Predictions of a model fitted to DFT (not calculations)

[ML-r2SCAN+rVV10] C9H10ClNO3 [Cc, monoclinic]: enthalpy of formation = -0.30 eV atom⁻¹
[an ML model of a dielectric-dependent hybrid + spin-orbit coupling] Sr0.5Ba0.5HfO3/KNbO3 on SrTiO3(001) (remark: this method failed a lab check): conduction band discontinuity ΔEc (positive if higher in the second layer) = -2.76 eV
[ML-r2SCAN+rVV10] Na2CdBr4 [Pbam, orthorhombic]: hole effective mass mh* = 2.12 m₀
[ML-r2SCAN meta-GGA] YCe3N4 [R-3m, rhombohedral]: rigidity modulus = 87 GPa
[ML-DFT (PBEsol)] CuCr2Te4 [Fd-3m]: electrical resistivity at 300 K = 58 μΩ·cm
[ML-r2SCAN with HSE06 band edges] ZnGaAs3 [Pnn2, orthorhombic], zinc on the arsenic site (Zn_As), under the most favorable growth conditions for the defect (remark: further charges may be stable): defect formation energy with EF halfway between the VBM and CBM = 1.84 eV
[ML-r2SCAN meta-GGA] amorphous Fe64Hf23Ni13 (remark: a learned potential made the glass): dens. = 10.18 g/cm³
[ML-r2SCAN meta-GGA] Mg2B24C [P-4n2, tetragonal]: static dielectric constant ε0 = 11.3
[ML-r2SCAN meta-GGA] Hf3TaC2N2 [R-3m, rhombohedral]: rigidity modulus = 197 GPa
[ML-r2SCAN meta-GGA] Ca2Zn2CoNiO5 [P-1]: rigidity modulus = 51 GPa
[ML-r2SCAN+rVV10] Cu2GaAlTe4 [I-4, tetragonal], (110) facet: E_surf = 0.57 J/m²
[ML-r2SCAN meta-GGA] LiAlZrO4 [P4122, tetragonal]: ion-clamped dielectric constant (r²SCAN) = 3.51
[ML-r2SCAN on a learned potential's paths] Ca2Mg3Mn3Cu20Pd4 [P-3m1, trigonal], copper vacancy migration, path: the easiest: migration barrier = 0.78 eV
[ML-r2SCAN+rVV10] LiTl3Ce2S6 [P-1, triclinic]: hole effective mass mh* = 1.22 m₀
[ML-r2SCAN+rVV10] ZrC (100)/GaS monolayer junction: unrelaxed W_sep = 0.50 J/m²
[ML-HSE06 hybrid DFT] CaYIO6 [P-31c, trigonal], (0001) facet, from the bulk band edges: ionization energy = 6.98 eV
[ML-HSE06 + spin-orbit coupling] In0.25Al0.125Ga0.625N/Mg0.25Cd0.0625Zn0.6875O on ZnO(10−10) (remark: this method failed a lab check): valence band discontinuity ΔEv (positive if higher in the first layer) = 0.24 eV
[ML-r2SCAN meta-GGA] Al2Ga2Ge6Te2MoOs6 [P-421m, tetragonal], T = 300 K: isotopically pure κph = 5.1 W/mK
[ML-r2SCAN+rVV10] bilayer Ta2Te3 (remark: this method failed a lab check): work of adhesion (Wad) = 0.352 J/m²
[ML-r2SCAN meta-GGA] crystalline WZrN2 on amorphous HfSiO4 (remark: a learned potential made the glass; this method failed a lab check): EWF = 4.67 eV
[ML-r2SCAN meta-GGA] ZrIr2Zn [Fm-3m, cubic], (211) facet: work function = 3.95 eV
[ML-r2SCAN meta-GGA] NaTa7Nb2C9 [P2/m, monoclinic], (110) facet: E_surf = 1.47 J/m²
[ML-r2SCAN meta-GGA] ZnAl3N2 [P63/mmc], (10-10) surface: E_surf = 1.18 J/m²
[ML-r2SCAN+rVV10] CH8GaN [C2, monoclinic]: electron effective mass = 0.99 m₀
[ML-r2SCAN meta-GGA] TiB4PdO10 [Cmcm, orthorhombic]: optical permittivity ε_opt = 5.15
[ML-HSE06 hybrid DFT] BaSn(SeO4)2 [R-3]: optical permittivity ε_opt = 3.24
[ML-HSE06 + spin-orbit coupling] AlP0.375As0.625/Al0.4375Ga0.5625As0.25Sb0.75 on In0.25Al0.75As(001) (remark: this method failed a lab check): conduction band discontinuity ΔEc (positive if higher in the second layer) = 0.48 eV
[ML-r2SCAN meta-GGA] NaMgZn2F8 [C2/m, monoclinic]: rigidity modulus = 26.2 GPa
[ML-r2SCAN meta-GGA] HfCo4Si3 [P4/mmm, tetragonal]: rigidity modulus = 119 GPa
[ML-DFT (PBEsol)] Rb2Ir2Hf2GeSiAs2 [C2, monoclinic]: predicted bandgap energy = 0.07 eV
[ML-r2SCAN meta-GGA] Ni6GeB2 [Immm, orthorhombic], (001) facet: work function = 4.85 eV
[ML-r2SCAN+rVV10] amorphous Bi69Ga21Ta10 oxide (remark: a learned potential made the glass): modulus of elasticity = 52.4 GPa